Rough figures, taken from calculations and perturbed at random

Crystal & Case & Functional & Binding energy of the complex for Al_Si′ + Se_Si^{••} → (Al_Si–Se_Si)^{•} (energy released on pairing) [eV] \\
\hline
diamond cubic silicon & complex of an Al substitutional and a Se substitutional & approximate hybrid DFT (HSE06) & 1.97 \\